Learned estimates of DFT results for real and hypothetical materials:

ML-r2SCAN gives Si0.72La0.23Ti0.05O1.885 glass (remark: a learned potential made the glass) a formation energy of -3.1 eV/atom.
ML-r2SCAN predicts that Si0.55Y0.26Al0.19O1.775 glass (remark: a learned potential made the glass) has a formation energy of -3.2 eV/atom.